Surrogate-model predictions for real and hypothetical materials (not simulated directly):

We ran ML-DFT (r2SCAN) on La4Ta3C5 in C2/m, no. 12 and found that its resistivity × MFP along the best axis is 22 ×10⁻¹⁶ Ω m².